Crystal	Theory	Remark	Valence band step from the second layer to the first layer [eV]
PbZr0.25Hf0.75O3/Ba0.5Pb0.5Sn0.25Ti0.75O3 heterostructure, strained to AgTa0.25Nb0.75O3 (001)	an ML model of a dielectric-dependent hybrid + spin-orbit coupling	this method failed a lab check	0.22
Ba0.5Pb0.5ZrO3/BiIn0.5Y0.5O3 heterostructure, strained to SrSnO3 (001)	an ML model of a dielectric-dependent hybrid + spin-orbit coupling	this method failed a lab check	-0.29
β-Ga2O3/β-Al0.5In0.5GaO3 heterostructure, strained to β-Al1.5In0.25Ga0.25O3 (−201)	an ML model of a dielectric-dependent hybrid + spin-orbit coupling	this method failed a lab check	-0.48
NaSbO3/PbZrO3 heterostructure, strained to PrScO3 (001)	an ML model of a dielectric-dependent hybrid + spin-orbit coupling	this method failed a lab check	-1.37
β-Al1.25Ga0.75O3/β-Al1.25In0.5Ga0.25O3 on β-Al0.25In0.25Ga1.5O3(010)	an ML model of a dielectric-dependent hybrid + spin-orbit coupling	this method failed a lab check	0.10
LaAl0.5Lu0.5O3/Ba0.5Ca0.5HfO3 on CaZrO3(001)	an ML model of a dielectric-dependent hybrid + spin-orbit coupling	this method failed a lab check	0.77
LaAlO3/LaSc0.75In0.25O3 on SrTiO3(001)	an ML model of a dielectric-dependent hybrid + spin-orbit coupling	this method failed a lab check	-0.03
PbTiO3/Ba0.5Pb0.5SnO3 heterostructure, strained to GdScO3 (001)	an ML model of a dielectric-dependent hybrid + spin-orbit coupling	this method failed a lab check	1.03
AgNb0.75Sb0.25O3/AgNbO3 heterostructure, strained to SrTiO3 (001)	an ML model of a dielectric-dependent hybrid + spin-orbit coupling	this method failed a lab check	-0.23
Ba0.5Sr0.5HfO3/Ba0.5Sr0.5Zr0.75Sn0.25O3 heterostructure, strained to Ba0.5Ca0.5ZrO3 (001)	an ML model of a dielectric-dependent hybrid + spin-orbit coupling	this method failed a lab check	0.06
SrSn0.25Ti0.75O3/AgNbO3 on YScO3(001)	an ML model of a dielectric-dependent hybrid + spin-orbit coupling	this method failed a lab check	-0.85
Sr0.5Ca0.5HfO3/LaSc0.5In0.5O3 heterostructure, strained to LaInO3 (001)	an ML model of a dielectric-dependent hybrid + spin-orbit coupling	this method failed a lab check	-0.52
β-AlGaO3/β-AlIn0.25Ga0.75O3 heterostructure, strained to β-Al0.5In0.25Ga1.25O3 (001)	an ML model of a dielectric-dependent hybrid + spin-orbit coupling	this method failed a lab check	0.04
β-Al0.25In0.25Ga1.5O3/β-(Al0.625Ga0.375)2O3 heterostructure, strained to β-Ga2O3 (010)	an ML model of a dielectric-dependent hybrid + spin-orbit coupling	this method failed a lab check	0.07
K0.5Na0.5NbO3/PbHfO3 on Ba0.5Ca0.5Zr0.75Ti0.25O3(001)	an ML model of a dielectric-dependent hybrid + spin-orbit coupling	this method failed a lab check	-0.59
β-AlIn0.5Ga0.5O3/β-(Al0.375Ga0.625)2O3 heterostructure, strained to β-Al0.25Ga1.75O3 (−201)	an ML model of a dielectric-dependent hybrid + spin-orbit coupling	this method failed a lab check	0.38
AgTa0.25Nb0.75O3/KNbO3 heterostructure, strained to SrZr0.5Ti0.5O3 (001)	an ML model of a dielectric-dependent hybrid + spin-orbit coupling	this method failed a lab check	0.50
SrSn0.25Ti0.75O3/PbSn0.25Ti0.75O3 heterostructure, strained to SrTiO3 (001)	an ML model of a dielectric-dependent hybrid + spin-orbit coupling	this method failed a lab check	-1.10
NaTaO3/La0.5Y0.5Ga0.5Sc0.5O3 heterostructure, strained to KNb0.5Sb0.5O3 (001)	an ML model of a dielectric-dependent hybrid + spin-orbit coupling	this method failed a lab check	-0.02
β-Al0.25In0.25Ga1.5O3/β-(In0.125Ga0.875)2O3 heterostructure, strained to β-Al0.75Ga1.25O3 (001)	an ML model of a dielectric-dependent hybrid + spin-orbit coupling	this method failed a lab check	0.00
SrSnO3/KTa0.75Nb0.25O3 heterostructure, strained to BiYO3 (001)	an ML model of a dielectric-dependent hybrid + spin-orbit coupling	this method failed a lab check	-0.56
Ba0.5Sr0.5Ti0.5Ge0.5O3/Sr0.5Pb0.5TiO3 on SrTiO3(001)	an ML model of a dielectric-dependent hybrid + spin-orbit coupling	this method failed a lab check	-1.07
Ba0.5Pb0.5TiO3/NaSbO3 heterostructure, strained to KTaO3 (001)	an ML model of a dielectric-dependent hybrid + spin-orbit coupling	this method failed a lab check	1.48
LaAl0.5Lu0.5O3/LaAlO3 heterostructure, strained to KTa0.5Nb0.5O3 (001)	an ML model of a dielectric-dependent hybrid + spin-orbit coupling	this method failed a lab check	0.12